ML-r²SCAN+U predicts that LiMnVF6 (P-1) has a shear modulus μ of 28.5 GPa.
ML-r2SCAN meta-GGA predicts that HfTa2Fe21Ir16 (F222, no. 22) has a shear modulus μ of 94 GPa.
ML-r2SCAN meta-GGA gives Cs4(CN)Br3 (R3m, no. 160) a shear modulus μ of 6.0 GPa.
ML-r²SCAN+rVV10 predicts that YIF8 (P2_1, no. 4) has a shear modulus μ of 17.0 GPa.
ML-r²SCAN+U gives Cu2Fe3V(AsO4)6 (P1, no. 1) a shear modulus μ of 42.6 GPa.
ML-r²SCAN+rVV10 predicts that B3H13C9N3 (P-1) has a shear modulus μ of 5.5 GPa.
ML-r2SCAN meta-GGA predicts that V6SnNb2 (P-3m1, no. 164) has a shear modulus μ of 55 GPa.
ML-r²SCAN+rVV10 gives C3H4N2O2 (C2/c, no. 15) a shear modulus μ of 9.2 GPa.